Estimates for ideal, clean interfaces

{"compound": "tetragonal TiAl(001) deposited on orthorhombic IrGe(011)", "method": "ML-estimated r2SCAN+rVV10", "work of separation [J m-2]": 4.2}
{"compound": "F-43m YNiSb(110) on P42/mnm TiO2(110)", "method": "ML-estimated r2SCAN+rVV10", "work of separation [J m-2]": 1.61}
{"compound": "Ni(111) in contact with B-terminated Ta2B(001) (CuAl2 structure)", "method": "ML-estimated r2SCAN+rVV10", "remark": "this method has passed no lab check, and failed one on pairs that react", "work of separation [J m-2]": 4.76}
{"compound": "B2 TbZn(100) deposited on TiSi2(021) (Cmcm)", "method": "ML-estimated r2SCAN+rVV10", "work of separation [J m-2]": 3.15}
{"compound": "P4/mbm Mo3B2(201) on P4/mmm CuAu(101)", "method": "ML-estimated r2SCAN+rVV10", "work of separation [J m-2]": 3.5}
{"compound": "B2 YbIn(110) deposited on defect chalcopyrite ZnAl2Se4(100)", "method": "ML-estimated r2SCAN+rVV10", "remark": "this method failed a lab check: work of separation", "work of separation [J m-2]": 1.13}
{"compound": "P42/mnm MgTa2O6(100) on P42/mnm NiF2(100)", "method": "ML-estimated r2SCAN+rVV10", "work of separation [J m-2]": 2.42}
{"compound": "Os(0001) in contact with KCl(001) (rock salt structure)", "method": "ML-estimated r2SCAN+rVV10", "remark": "this method failed a lab check: a work of adhesion's change between two substrates", "work of separation [J m-2]": 0.43}
{"compound": "β-Li3Sb(110) deposited on cubic Si(110)", "method": "ML-estimated r2SCAN+rVV10", "work of separation [J m-2]": 1.42}
{"compound": "cubic ZrN(100) deposited on cubic Si(111)", "method": "ML-estimated r2SCAN+rVV10", "remark": "this method failed a lab check: work of separation", "work of separation [J m-2]": 2.25}
{"compound": "hexagonal Sc5Ge3(0001) deposited on orthorhombic BaZnOS(011)", "method": "ML-estimated r2SCAN+rVV10", "remark": "this method failed a lab check: work of separation", "work of separation [J m-2]": 1.92}
{"compound": "tetragonal SrGa4(103) deposited on orthorhombic Ti3B4(001)", "method": "ML-estimated r2SCAN+rVV10", "work of separation [J m-2]": 2.29}